ML estimates for materials that may not exist (not calculations):

Calculations on bilayer VS2Cl2 with ML-r2SCAN+rVV10 (remark: this method failed a lab check) yield a work of adhesion of 0.223 J/m^2. Calculations on InGaN2(100) [wurtzite (11-20)] on a Si(100) substrate with ML-r2SCAN+rVV10 with HSE06 band edges yield a hole barrier from InGaN2 into Si of -1.19 eV. With ML-r2SCAN+D3, we obtain for amorphous Ge18Te82 (remark: a learned potential made the glass) a formation energy per atom (ΔEf) of 0.09 eV per atom. Calculations on the (10-3) Be5OSe3S surface (No. 4) with ML-r2SCAN yield a surface formation energy of 0.52 J/m^2. With ML-r2SCAN, we obtain for the (023) AsW5C9 surface (No. 8) a surface formation energy of 2.73 J/m^2. Calculations on a-ZrO2-La2O3-Nb2O5 (25.5 mol% La2O3 and 20.4 mol% Nb2O5, balance ZrO2) with ML-r2SCAN (remark: a learned potential made the glass) yield a static dielectric constant ε0 of 23.7. Calculations on V2AlC(0001) grown on AuSn(10-11) with ML-r2SCAN+rVV10 (remark: this method failed a lab check) yield an interfacial work of separation of 3.55 J/m^2. Calculations on the (100) ordered MgSe0.5Te0.5 surface (No. 2) with ML-r2SCAN yield an E_vac − E_VBM of 5.84 eV.